Estimated by a model fitted to DFT

According to ML-estimated HSE06, cobalt hopping between interstitial positions in GeO2 (space group P42/mnm) (rutile, doubly positive) has a migration barrier of 0.42 eV.